LaTlS₂ (Pbcm, no. 57); ML-r2SCAN meta-GGA; K0: 46 GPa